Surrogate-model predictions

Q: What does surrogate r2SCAN+rVV10 give for Fm-3m CoSi2(111) on R-3 BiI3(0001) (remark: this method failed a lab check: work of separation)?
A: The work of separation is 0.52 J/m².

Task: estimate the surrogate r2SCAN+rVV10 result for I4/mcm W2B(001)/Im-3m Fe(110).
Answer: work of separation 5.72 J/m²

Task: estimate the surrogate r2SCAN+rVV10 result for P-62m Pt2Ge(10-10) on P213 RhSi(110).
Answer: work of separation 3.07 J/m²

Q: What does surrogate r2SCAN+rVV10 give for Pm-3m LiTl(110)/Fm-3m CaF2(111) (remark: this method failed a lab check: work of separation)?
A: The work of separation is 0.61 J/m².

Task: estimate the surrogate r2SCAN+rVV10 result for P4/mmm BaNb4O6(001) on Fm-3m LiCl(100) (remark: this method failed a lab check: work of separation).
Answer: work of separation 0.62 J/m²

Task: estimate the surrogate r2SCAN+rVV10 result for Pm-3m CoGa(110)/P-6m2 WC(11-20).
Answer: work of separation 3.89 J/m²

Q: What does surrogate r2SCAN+rVV10 give for Pm-3m MgPd(100) on Fm-3m MgS(100) (remark: this method failed a lab check: work of separation)?
A: The work of separation is 1.28 J/m².

Task: estimate the surrogate r2SCAN+rVV10 result for P4/mmm MnPt(001)/P6/mmm YCo5(10-10).
Answer: work of separation 4.34 J/m²

Q: What does surrogate r2SCAN+rVV10 give for the Cu(001)–B-terminated NbB2(0001) interface (remark: this method has passed no lab check, and failed one on pairs that react)?
A: The work of separation is 3.47 J/m².

Task: estimate the surrogate r2SCAN+rVV10 result for P42/mnm TiO2(100)/R3c LiTaO3(11-20).
Answer: work of separation 2.65 J/m²

Q: What does surrogate r2SCAN+rVV10 give for P63/mmc Dy(10-10) on Imma BaAg2(011)?
A: The work of separation is 1.43 J/m².

Q: What does surrogate r2SCAN+rVV10 give for Fm-3m PtIn2(111)/I4/mcm Cr5B3(001)?
A: The work of separation is 3.07 J/m².

Task: estimate the surrogate r2SCAN+rVV10 result for Fm-3m Au(111)/Pnnm OsSb2(010) (remark: this method failed a lab check: work of separation).
Answer: work of separation 1.5 J/m²

Q: What does surrogate r2SCAN+rVV10 give for Pnma NiGe(001) on Pm-3m SrTiO3(100) (remark: this method failed a lab check: work of separation)?
A: The work of separation is 1.04 J/m².

Q: What does surrogate r2SCAN+rVV10 give for I41/a CaWO4(101)/R-3m Ba3Nb2O8(01-12)?
A: The work of separation is 1.08 J/m².

Q: What does surrogate r2SCAN+rVV10 give for P63/mmc Ru(10-10)/Cmcm Ta3N5(001) (remark: this method failed a lab check: work of separation)?
A: The work of separation is 2.79 J/m².